Estimated by a model fitted to DFT

Calculations on a film of P4/nmm TaMoN(001) on C2/m ZnV₂O₆(201) with surrogate r2SCAN+rVV10 (remark: this method failed a lab check: work of separation) yield a work of separation of 1.94 J/m².
With surrogate r2SCAN+rVV10, we obtain for a film of P6₃/mcm Y₅Ge₃(0001) on P6₃/mmc AuSn(0001) a work of separation of 3.18 J/m².
Calculations on Pnnm Zr2Se(100) on Fm-3m Cu(100) with surrogate r2SCAN+rVV10 yield a work of separation of 2 J/m².
With surrogate r2SCAN+rVV10, we obtain for F-43m CuI(110) on P-3m1 BaMg2Sb2(0001) a work of separation of 0.53 J/m².
Calculations on a film of Im3̄m W(110) on P3̄m1 Ti₂O(101̄0) with surrogate r2SCAN+rVV10 yield a work of separation of 5.34 J/m².
Calculations on Cmcm ZrSi2(010) on Pm-3m FeNi3(110) with surrogate r2SCAN+rVV10 yield a work of separation of 5.23 J/m².
With surrogate r2SCAN+rVV10, we obtain for a film of P4/nmm AcOCl(001) on I4₁/amd Mg₂NF(101) a work of separation of 0.35 J/m².
With surrogate r2SCAN+rVV10, we obtain for a film of Pm3̄m ThTe(111) on I4/mmm Ca₄As₂O(001) (remark: this method failed a lab check: work of separation) a work of separation of 1.21 J/m².
Calculations on a film of Fm3̄m ZrB₁₂(100) on Fm3̄m CdO(100) with surrogate r2SCAN+rVV10 (remark: this method failed a lab check: work of separation) yield a work of separation of 1.84 J/m².
Calculations on the Ag(001)–YF₃(111) interface with surrogate r2SCAN+rVV10 (remark: this method failed a lab check: a work of adhesion's change between two substrates) yield a work of separation of 0.48 J/m².
With surrogate r2SCAN+rVV10, we obtain for a film of P2₁/c HfO₂(101̄) on P3̄m1 CaCd₂P₂(101̄1) a work of separation of 0.98 J/m².
With surrogate r2SCAN+rVV10, we obtain for the Ni(111)–Li₃PO₄(010) interface (remark: this method failed a lab check: a work of adhesion's change between two substrates) a work of separation of 0.76 J/m².